Surrogate-model predictions

## PtSb (101̄0) grown on SrTiN₂ (001)
ML-estimated r²SCAN+rVV10 results
remark: this method failed a lab check: work of separation
work per unit area to separate the interface into two free surfaces: 0.69 J/m2

## MgAu (110) grown on GeSe (100)
ML-estimated r²SCAN+rVV10 results
remark: this method failed a lab check: work of separation
work per unit area to separate the interface into two free surfaces: 0.9 J/m2

## Ta₂Ni (110) grown on LaS (100)
ML-estimated r²SCAN+rVV10 results
work per unit area to separate the interface into two free surfaces: 2.74 J/m2

## Fm-3m NiSi2(111) on Im-3m Li(111)
ML-estimated r²SCAN+rVV10 results
work per unit area to separate the interface into two free surfaces: 2.23 J/m2

## ZrSi₂ (021) grown on BaTe (100)
ML-estimated r²SCAN+rVV10 results
remark: this method failed a lab check: work of separation
work per unit area to separate the interface into two free surfaces: 0.55 J/m2

## Pb (111) grown on Nb₅N₆ (0001)
ML-estimated r²SCAN+rVV10 results
work per unit area to separate the interface into two free surfaces: 1.62 J/m2

## KBr (110) grown on CaZn₂P₂ (101̄1)
ML-estimated r²SCAN+rVV10 results
work per unit area to separate the interface into two free surfaces: 0.41 J/m2

## CdGeAs₂ (100) grown on AlN (0001)A
ML-estimated r²SCAN+rVV10 results
work per unit area to separate the interface into two free surfaces: 2.38 J/m2

## R3c Ag3AsS3(11-20) on Fm-3m LaP(100)
ML-estimated r²SCAN+rVV10 results
work per unit area to separate the interface into two free surfaces: 1.02 J/m2

## KErTe₂ (0001) grown on InAs (111)A
ML-estimated r²SCAN+rVV10 results
work per unit area to separate the interface into two free surfaces: 0.32 J/m2

## AuZn (100) grown on ZnSe (110)
ML-estimated r²SCAN+rVV10 results
remark: this method failed a lab check: work of separation
work per unit area to separate the interface into two free surfaces: 0.98 J/m2

## Fd-3m ZrMo2(100) on Fm-3m MgS(100)
ML-estimated r²SCAN+rVV10 results
remark: this method failed a lab check: work of separation
work per unit area to separate the interface into two free surfaces: 1.9 J/m2